These calculated values have been blurred a little, so none is exact

crystal & symmetry & case & functional & remark & result \\
\hline
HfSiO4 & I41/amd & vacancy on the oxygen site paired with the silicon vacancy & approximate HSE06 & v_O–v_Si(+2) can rearrange into a lower defect; the host may rearrange around v_O–v_Si(+2); the host may rearrange around v_O–v_Si(+1); v_O–v_Si can rearrange into a lower defect & E_C − ε(+2/+1) 5.59 eV \\
InGaZnO4 & P2/m & vacant Ga site as a nearest neighbour of one N atom in place of a host O atom, an ordered alloy & approximate HSE06 & v_Ga can rearrange into a lower defect & binding energy (positive if they attract) (Fermi level at the conduction band's bottom) -0.99 eV \\
MgO & Fm-3m & Ar migration by the interstitial mechanism, rock-salt, charge 0 & approximate HSE06 & - & migration barrier (in all three dimensions) 0.36 eV \\
Si2N2O & Cmc21 & O occupying one N site and the Si monovacancy side by side & approximate HSE06 & O_N–v_Si can rearrange into a lower defect & +1/0 level relative to the VBM 0.95 eV \\